crystal & symmetry & theory & ε″ (interband, 3 eV) \\
\hline
Ge2 Si1 Y1 Zn1 & I$\bar{4}$m2 & ML-r²SCAN & 18.7 \\